Approximate values from a learned model for possibly hypothetical materials (not simulated directly)

[ML-r²SCAN] Y4Ir7Ge6 in Im-3m, no. 229, (100) facet: ΔE_O* (r2SCAN) = -2.10 eV
[ML-r²SCAN+rVV10] hexagonal WS2 (0001)/antifluorite K2Te (110) interface (remark: this method failed a lab check): work of interfacial separation = 0.23 J/m^2
[ML-r²SCAN] Ti2La7Co3Ru9 in C2/m, (010) surface: workfunction = 2.94 eV
[ML-r²SCAN] TiAg6PbF14 in Cmm2, no. 35: electron effective mass = 1.26 m₀
[ML-r²SCAN] TlBiTiSnO6 in R3m, no. 160: r2SCAN-calculated ε_inf = 5.95
[ML-r²SCAN+rVV10] La4Ti2SnO12 in R-3: electron effective mass = 5.4 m₀
[ML-r²SCAN] ThFe4Ir in P-6m2, (10-10) surface: surface energy = 1.90 J/m^2
[ML-r²SCAN+rVV10] NaInSb in P-3m1: bulk modulus B = 27.2 GPa